Estimates from a network trained on simulations for materials that may not exist:

Fr4Bi3TeAsC6O24 in C2/c by ML-DFT (r2SCAN) (remark: without LO-TO splitting) -> top zone-centre optical mode 1521 cm-1
hexagonal Co6Ga5Ge in P6/mmm by ML-DFT (r2SCAN) (remark: without LO-TO splitting) -> top zone-centre optical mode 321 cm-1
orthorhombic Mg2TiNbO5N in Pbca by ML-DFT (r2SCAN) (remark: without LO-TO splitting) -> top zone-centre optical mode 899 cm-1
monoclinic NaN4H8Cl2 in C2/m by ML-r²SCAN+rVV10 (remark: without LO-TO splitting) -> top zone-centre optical mode 3623 cm-1
trigonal VCrIr2Pd2O12 in P-31c by ML-r²SCANh (remark: without LO-TO splitting) -> top zone-centre optical mode 710 cm-1
tetragonal V4FeCo4Ge4Mo3 in I4/mmm by ML-DFT (r2SCAN) (remark: without LO-TO splitting) -> top zone-centre optical mode 319 cm-1
AsP7Pb6O26 in P3m1 by ML-DFT (r2SCAN) (remark: without LO-TO splitting) -> top zone-centre optical mode 1214 cm-1
orthorhombic Ag2AlTe3 in F222 by ML-HSEsol (remark: without LO-TO splitting) -> top zone-centre optical mode 320 cm-1